Surrogate-model predictions

| formula | space group | system | method | binding energy (positive if they attract) (Fermi level at mid-gap) [eV] |
|---|---|---|---|---|
| α-Al2O3 | R-3c | K on Al's site next to Mg on Al's site | ML-HSE06 hybrid DFT | -0.85 |